crystal; space group; case; functional; result
LaGa11Ge6Pt2; Cm; -; ML-r²SCAN; resistivity × MFP along the best axis 22 ×10⁻¹⁶ Ω m²
MnRhS4; P2_1/c; -; ML-r²SCAN; P(E_F) 20 %
Fm-3m Rb2PtCl6(110) covered by Fm-3m MgSe(100); -; -; ML-r2SCAN+rVV10; shortest interfacial contact distance 2.6 angstrom
C12H16I4O6As; P21; -; ML-r2SCAN+rVV10 shifted to the HSE06 gap; 589 nm birefringence 0.4
K2TlInBr6; R-3m; -; ML-r²SCAN; r2SCAN band gap before spin-orbit correction 2.5 eV
La4Sb3CS12; P2_1/c; -; ML-r2SCAN and r2SCAN+rVV10; optical birefringence 0.16
BaAl2Ge2O8; P21/c; at 300 K; ML-r²SCAN; κ_L 3.2 W m-1 K-1
Cs2Na3I5; C2/m; -; ML-r2SCAN+rVV10 shifted to the HSE06 gap; η_max of an ideal 0.5 μm thick solar cell (direct transitions only) 0 %
Tm3LuPd4O14; P-3m1; -; ML-r²SCAN; lateral contraction ratio ν 0.29
ordered ScAl0.5In0.5CdSe3; Cm; -; ML-HSE06; estimated E_g (direct) 1.6 eV
Mg4NbCr3B12Mo4; Cm; -; ML-r²SCAN; largest local moment 2.0 μ_B
Ga4Sb3As; P-43m; -; ML-r2SCAN+rVV10; elastic modulus 91 GPa
Fm-3m NaCl(100)/Pnna BiNbO4(110) stack, coincidence cell 3; -; -; ML-r2SCAN+rVV10 with HSE06 band edges; conduction band offset E_c(NaCl) − E_c(BiNbO4) 2.4 eV
F-43m InP(110) covered by P6_3/mmc Tl(10-10); -; -; ML-r2SCAN+rVV10; interfacial dipole energy -1.0 eV
In4Ni3Ge; Pmm2; -; ML-r²SCAN; min. plasma freq. 4.2 eV
Ca8PdGe2O14; C2; -; ML-r²SCAN; electronic dipole polarizability 38 Å³ per formula unit